Rough figures, taken from calculations and perturbed at random

[approximate HSE06 hybrid DFT] β-gallium sesquioxide in C2/m, Ge–Mg complex (Ge(Ga)–Mg(Ga)): transition level above valence band (+1/0) = 0.9 eV
[approximate HSE06 hybrid DFT] ZnS in F-43m, Hf migration by the interstitial mechanism, zinc-blende, charge +2: migration barrier (in all three dimensions) = 1.18 eV
[approximate HSE06 hybrid DFT] monoclinic zirconium(IV) oxide, Mg–Ti complex (Mg(Zr)–Ti(Zr)) (remark: the host may rearrange around Mg_Zr–Ti_Zr(+1)): transition level above valence band (+1/0) = 0.53 eV
[approximate HSE06 hybrid DFT] α-aluminum(III) oxide in R-3c, N–Zn complex (N(O)–Zn(Al)): binding energy (positive if they attract) (between neutral defects) = 0.94 eV
[approximate HSE06 hybrid DFT] gallium(III) antimonide (GaSb), Ga–vacancy complex (Ga(Sb)–V(Sb)) (remark: Ga_Sb–v_Sb(-3) can rearrange into a lower defect; the host may rearrange around Ga_Sb–v_Sb(-3); Ga_Sb–v_Sb can rearrange into a lower defect; v_Sb(-1) can rearrange into a lower defect; v_Sb can rearrange into a lower defect): binding energy (positive if they attract) (Fermi level at the conduction band's bottom) = 0.13 eV
[approximate r2SCAN meta-GGA] Sc2O3 in Ia-3, Sn migration by the interstitial mechanism, bixbyite, charge 0: migration barrier (in all three dimensions) = 2.61 eV
[approximate HSE06 hybrid DFT] gallium mononitride (GaN), Mn–Sc complex (Mn(Ga)–Sc(Ga)): transition level above valence band (0/-1) = 1.41 eV
[approximate HSE06 hybrid DFT] α-quartz SiO2 in P3221, interstitial F next to interstitial H (remark: F_i can rearrange into a lower defect): binding energy (positive if they attract) (between neutral defects) = 6.22 eV
[approximate HSE06 hybrid DFT] gallium monoarsenide (GaAs), Mg–Sn complex (Mg(Ga)–Sn(Ga)): binding energy (positive if they attract) (between neutral defects) = 1.35 eV
[approximate HSE06 hybrid DFT] m-hafnium(IV) oxide, N–Y complex (N(O)–Y(Hf)) (remark: the host may rearrange around N_O–Y_Hf(+1)): binding energy (positive if they attract) (N_O(+2) + Y_Hf(-1) → N_O–Y_Hf(+1)) = 0.75 eV
[approximate HSE06 hybrid DFT] MgO in Fm-3m, Na on Mg's site next to Ti on Mg's site: transition level above valence band (0/-1) = 5.82 eV
[approximate HSE06 hybrid DFT] zircon-type ZrSiO4, Y–H complex (Y(Zr)–H(i)): binding energy (positive if they attract) (Y_Zr(-1) + H_i(+1) → Y_Zr–H_i(0)) = 0.41 eV
[approximate HSE06 hybrid DFT] wurtzite AlN in P63mc, Y on Al's site next to a vacancy of N: binding energy (positive if they attract) (Y_Al(0) + v_N(0) → Y_Al–v_N(0)) = 1.37 eV
[approximate HSE06 hybrid DFT] bixbyite In2O3 in Ia-3, Ti on In's site next to interstitial O: binding energy (positive if they attract) (Fermi level at the host's own trapped hole's level) = -0.21 eV
[approximate HSE06 hybrid DFT] elemental silicon (Si), B–C complex (B(Si)–C(Si)): binding energy (positive if they attract) (Fermi level at mid-gap) = -0.99 eV
[approximate HSE06 hybrid DFT] 4H-carborundum, migration of the Hf interstitial, charge state 0 (remark: The lowest form's or the saddle's largest moves, in the smaller cell and then in HSE06, add up to over 0.8 Å, so HSE06's value is less sure): migration barrier (within the (0 0 1) plane) = 1.99 eV